Calculated results with some random noise added

With approximate HSE06, we obtain for a Ti–F defect pair (Ti_{Zr}–F_{i}) in monoclinic zirconium oxide (remark: Ti_Zr–F_i(+1) can rearrange into a lower defect; Ti_Zr–F_i(+1) is lower with its parts further apart; the host may rearrange around Ti_Zr–F_i(+1); a lower state of Ti_Zr–F_i(+1) may be missing; the host may rearrange around Ti_Zr–F_i(0); Ti_Zr–F_i can rearrange into a lower defect) a donor level (+/0) below Ec of 4.97 eV.
With approximate HSE06, we obtain for a vacancy–vacancy defect pair (Vac_{O}–Vac_{O}) in baddeleyite-type hafnium dioxide a transition level (4+/3+) above Ev of 3.47 eV.
With approximate r2SCAN, we obtain for interstitial Li (Li_{i}) diffusion in orthorhombic yttrium trifluoride (+1 charge state) a migration barrier along [0 1 0] of 1.21 eV.
With approximate HSE06, we obtain for an Al–F defect pair (Al_{Si}–F_{O}) in zircon-type hafnium orthosilicate a binding energy (Al_{Si}⁻ + F_{O}⁺ ⇌ (Al_{Si}–F_{O})⁰, positive if bound) of 0.82 eV.
Calculations on an In–vacancy defect pair (In_{Ga}–Vac_{O}) in monoclinic gallia with approximate HSE06 yield a binding energy (EF = Ev + Eg/2, positive if bound) of 0.39 eV.
With approximate HSE06, we obtain for interstitial F (F_{i}) diffusion in orthorhombic disilicon dinitride oxide (-1 charge state) a migration barrier along [0 0 1] of 0.58 eV.
Calculations on Ru migration by the interstitial mechanism in AlAs (space group F-43m) (zinc-blende, charge +2) with approximate HSE06 (remark: At the highest saddle the closed shell isn't the lowest electronic state; If the spin changes on the way, to 2 unpaired electrons, the barrier in r2SCAN in the smaller cell could be as low as 2.23 eV; If the spin changes on the way, to 4 unpaired electrons, the barrier in r2SCAN could be as low as 2.14 eV; If the spin changes on the way, to 4 unpaired electrons, the barrier in HSE06 could be as low as 2.14 eV) yield an energy barrier for three-dimensional migration of 2.33 eV.
Calculations on interstitial Cl (Cl_{i}) diffusion in corundum aluminium oxide (+1 charge state) with approximate HSE06 yield an energy barrier for three-dimensional migration of 1.9 eV.
Calculations on an As–vacancy defect pair (As_{Si}–Vac_{Si}) in silicon with approximate HSE06 yield a binding energy (As_{Si}⁺ + Vac_{Si}⁰ ⇌ (As_{Si}–Vac_{Si})⁺, positive if bound) of 0.94 eV.
Calculations on a Hf–O defect pair (Hf_{La}–O_{i}) in hexagonal lanthanum(III) oxide with approximate HSE06 yield a transition level (+/-) above Ev of 2.18 eV.
Calculations on a B–Sc defect pair (B_{C}–Sc_{Si}) in 4H-silicon carbide (space group P63mc, #186) with approximate HSE06 (remark: B_C–Sc_Si can rearrange into a lower defect) yield a binding energy (B_{C}⁰ + Sc_{Si}⁰ ⇌ (B_{C}–Sc_{Si})⁰, positive if bound) of 1.5 eV.
With approximate HSE06, we obtain for a C–P defect pair (C_{O}–P_{Si}) in α-quartz silicon dioxide a donor level (+/0) below Ec of 4.66 eV.
Calculations on a vacancy–H defect pair (Vac_{O}–H_{i}) in alpha-quartz germanium oxide (space group P3121, #152) with approximate HSE06 yield a transition level (+/-) above Ev of 5.02 eV.
With approximate HSE06, we obtain for N on S's site next to Ti on Mo's site in 2H-MoS2 (space group P63/mmc) a binding energy (neutral pair from neutral constituents, positive if bound) of 0.38 eV.
With approximate HSE06, we obtain for O on N's site next to O on N's site in BN (space group F-43m) a transition level (2+/0) below Ec of 1.59 eV.
Calculations on a F–Zr defect pair (F_{O}–Zr_{Y}) in cubic yttrium(III) oxide (space group Ia-3, #206) with approximate HSE06 yield a double acceptor level (-/2-) below Ec of 0.07 eV.
Calculations on a W–vacancy defect pair (W_{Hf}–Vac_{O}) in HZO (space group Pc, #7) (an ordered alloy) with approximate HSE06 yield a binding energy (EF = Ev + Eg/2, positive if bound) of 0.14 eV.
Calculations on As on C's site next to Sn on C's site in C (space group Fd-3m) with approximate HSE06 (remark: As_C–Sn_C(+1) may not be converged) yield a binding energy (As_{C}⁺ + Sn_{C}⁰ ⇌ (As_{C}–Sn_{C})⁺, positive if bound) of -2.92 eV.
Calculations on an Ag–vacancy defect pair (Ag_{Zn}–Vac_{Zn}) in zinc-blende ZnS with approximate HSE06 (remark: Ag_Zn–v_Zn can rearrange into a lower defect) yield a triple acceptor level (2-/3-) below Ec of 1.25 eV.
Calculations on a F–F defect pair (F_{N}–F_{N}) in gallium(III) nitride with approximate HSE06 yield a binding energy (F_{N}²⁺ + F_{N}²⁺ ⇌ (F_{N}–F_{N})⁴⁺, positive if bound) of -1.44 eV.
With approximate r2SCAN, we obtain for interstitial Mg (Mg_{i}) diffusion in bulk 2H-tungsten diselenide (+2 charge state) an E_mig within the (0 0 1) plane of 1.13 eV.
Calculations on an O–H defect pair (O_{F}–H_{i}) in fluorite calcium fluoride with approximate HSE06 yield a transition level (0/2-) above Ev of 8.45 eV.
Calculations on a Ga–F defect pair (Ga_{Si}–F_{i}) in zinc-blende SiGe (space group F-43m, #216) (an ordered alloy) with approximate HSE06 (remark: Ga_Si–F_i(0) can rearrange into a lower defect; Ga_Si–F_i can rearrange into a lower defect) yield a transition level (0/2-) above Ev of 0.75 eV.
With approximate HSE06, we obtain for a C–Hf defect pair (C_{N}–Hf_{Si}) in β-silicon nitride an acceptor level (0/-) above Ev of 1.79 eV.